# Approximate values from a learned model

With ML-r²SCAN+U, we obtain for FeTi₂O₆ (iron titanium oxide) in C2/m, #12 (at 300 K) a median free path of the heat carriers of 19.4 nm.
With ML-DFT-r2SCAN, we obtain for Zn₂(SeO₃)(SeO₄) in P-1, #2 (at 300 K) a median free path of the heat carriers of 16.4 nm.